Surrogate-model predictions

compound; space group; system; method; migration barrier [eV]
tetragonal O2Zr; -; Pt_i migration, q = 0; ML-estimated DFT-HSE06; 1.76
zinc-blende SeZn; -; Ga_i migration, q = +1; ML-predicted DFT-r2SCAN; 0.99
SiC; P63mc; Co migration by the interstitial mechanism, 4H, charge +2; surrogate DFT-HSE06; 2.4
bcc Mo; -; Mo-vacancy-assisted migration of Mo-site N; estimated DFT-r2SCAN; 1.49
zinc-blende CdTe; -; Nb_i migration, q = 0; surrogate DFT-r2SCAN; 0.92
rock-salt MgO; -; P_i migration, q = +5; ML-predicted DFT-r2SCAN; 3.23
garnet Al5O12Y3; -; Pd_i migration, q = +1; ML-estimated DFT-HSE06; 0.51
zinc-blende AsGa; -; interstitial vanadium diffusion, q = +1; ML-DFT-HSE06; 0.98
C; Fd-3m; Fe migration by the interstitial mechanism, diamond-cubic, charge 0; ML-predicted DFT-r2SCAN; 1.97
zinc-blende GaP; -; Mn_i migration, q = 0; surrogate DFT-r2SCAN; 0.49
rock-salt CTa; -; C-vacancy-assisted migration of C-site Mg; ML-estimated DFT-r2SCAN; 4.05
α-quartz GeO2; -; Sb_i migration, q = +1; estimated DFT-r2SCAN; 0.92
orthorhombic N2OSi2; -; He_i migration, q = -2; ML-estimated DFT-HSE06; 0.99
zinc-blende TeZn; -; Si_i migration, q = +1; surrogate DFT-HSE06; 0.62
polar orthorhombic HfO2; -; Cr_i migration, q = +6; ML-predicted DFT-r2SCAN; 2.34
BAs; F-43m; Ti migration by the interstitial mechanism, zinc-blende, charge +4; ML-predicted DFT-HSE06; 2.69
bixbyite O3Y2; -; W_i migration, q = 0; estimated DFT-r2SCAN; 1.93
orthorhombic NiSi; -; Ni-vacancy-assisted migration of Ni-site Ge; ML-DFT-r2SCAN; 2.4
zinc-blende InP; -; In-vacancy-assisted migration of In-site Lu, q = -3; ML-DFT-HSE06; 1.82
bcc W; -; W-vacancy-assisted migration of W-site O; surrogate DFT-r2SCAN; 1.78
ZnS; F-43m; vanadium migration by the interstitial mechanism, zinc-blende, charge +1; ML-estimated DFT-r2SCAN; 1.06
Ga2O3; C2/m; B migration by the interstitial mechanism, β-phase, charge -1; ML-predicted DFT-HSE06; 1.66
Sc2O3; Ia-3; Ge migration by the interstitial mechanism, bixbyite, charge +4; ML-DFT-r2SCAN; 1.94
rhombohedral LiO3Ta; -; Mn_i migration, q = +2; ML-predicted DFT-r2SCAN; 1.37